ML-HSE06 gives YTiNbO6 (space group P-31c, No. 163) a predicted E_g^dir of 5.01 eV.